Surrogate-model predictions for known or invented materials:

Task: estimate the ML-r2SCAN+rVV10 with HSE06 band edges result for cadmium on the indium site in InAlSb₂ in R3m (defect formation energy minimized over growth conditions) (remark: further charges may be stable).
Answer: ΔHf (EF = E_VBM + Eg/2) 0.0 eV

Q: What does ML-r2SCAN with HSE06 band edges give for Ni vacancy in Tl2Ni(SeO3)2 in C2/m (in the growth that favours it most) (remark: further charges may be stable)?
A: The ΔHf (EF = E_VBM + Eg/2) is 0.9 eV.

Q: What does ML-r2SCAN with HSE06 band edges give for O vacancy in Ca3CdO4 in P4/mmm (in the growth that favours it most) (remark: further charges may be stable)?
A: The ΔHf (EF = E_VBM + Eg/2) is 1.4 eV.

Q: What does ML-r2SCAN with HSE06 band edges give for bromine on the oxygen site in BaV₂TeO₈ in P2₁/c (defect formation energy minimized over growth conditions) (remark: further charges may be stable)?
A: The ΔHf (EF = E_VBM + Eg/2) is 1.3 eV.

Q: What does ML-r2SCAN+rVV10 with HSE06 band edges give for Cl on O's site in MgO in P-6m2 (in the growth that favours it most) (remark: further charges may be stable)?
A: The ΔHf (EF = E_VBM + Eg/2) is 1.2 eV.

Task: estimate the ML-r2SCAN with HSE06 band edges result for P on S's site in AgUS3 in R3c (in the growth that favours it most) (remark: further charges may be stable).
Answer: ΔHf (EF = E_VBM + Eg/2) 2.0 eV

Q: What does ML-r2SCAN with HSE06 band edges give for K on Ra's site in Ra2InTaO6 in Cc (in the growth that favours it most) (remark: further charges may be stable)?
A: The ΔHf (EF = E_VBM + Eg/2) is -0.5 eV.

Q: What does an ML model of the study of a defect (r2SCAN, against HSE06's band edges) give for the boron interstitial in Hf₂ON₂ in P1 (remark: further charges may be stable)?
A: The ΔEf of the defect at midgap under optimal growth conditions for its formation is 1.5 eV.